{"compound": "titanite-type AlCaSiO4F", "method": "ML-r²SCAN", "universal anisotropy index A^U": 0.8}
{"compound": "Ti5CIn2", "space_group": "I4/mmm, No. 139", "method": "ML-r²SCAN", "universal anisotropy index A^U": 0.5}
{"compound": "SbPO4", "space_group": "Pnma, No. 62", "method": "ML-r2SCAN+U", "universal anisotropy index A^U": 1.4}
{"compound": "MgSrCaAs2", "space_group": "Cmc2_1, No. 36", "method": "ML-r2SCAN+rVV10", "universal anisotropy index A^U": 0.6}
{"compound": "Zn2LaPtO6", "space_group": "C2/m", "method": "ML-r²SCAN", "universal anisotropy index A^U": 1.4}
{"compound": "Co3MnSi4", "space_group": "R3, No. 146", "method": "ML-r²SCAN", "universal anisotropy index A^U": 0.04}
{"compound": "Ni2Y", "space_group": "C2/m, No. 12", "method": "ML-r²SCAN", "universal anisotropy index A^U": 0.6}
{"compound": "SrTeO4", "space_group": "P21", "method": "ML-r²SCAN", "universal anisotropy index A^U": 0.8}
{"compound": "Yb5Ge3H", "space_group": "R3m, No. 160", "method": "ML-r²SCAN", "universal anisotropy index A^U": 0.3}
{"compound": "Y6CO3Cl2", "space_group": "C2/m, No. 12", "method": "ML-r²SCAN", "universal anisotropy index A^U": 0.4}
{"compound": "MgCo2Nb2", "space_group": "P4/mbm, No. 127", "method": "ML-r²SCAN", "universal anisotropy index A^U": 0.21}
{"compound": "Mn2Co2NiRhPt2", "space_group": "P-4m2", "method": "ML-r²SCAN", "universal anisotropy index A^U": 1.2}